At the ML-DFT (r2SCAN) level, SnNbS2 [P63/mmc] (remark: without LO-TO splitting) shows a highest zone-center phonon of 408 cm-1.